Machine-learning estimates, not calculations

compound	symmetry	system	theory	remark	result
m-HfO2	-	K on Hf's site next to Si on Hf's site	ML-estimated HSE06	shallow levels aren't counted	thermodynamic +1/0 level above the valence band 0.98 eV
wurtzite GaN	P63mc	N_i defect immediately neighbouring one F atom in place of a host N atom	estimated HSE06	shallow levels aren't counted	ε(+1/-1) − E_V 3.08 eV